Estimates, from a fitted model

compound | ML-estimated Young's modulus [gigapascals]
Ba₀.₉₂Ni₄Sb₇Sn₅ (Im3̄) is 115
Nd₂Y₃Zn₃₆Pt is 140
V₂SiGe₂S₁₁ is 35.8
Ta7Ag6 is 172
Ti0.72Zr0.28B2 is 555
Ta₂.₅₁Ti₅.₄₉O₀.₀₂ is 75
Re2LiCoN2 is 224
NbHfCrOsMnC₅ is 366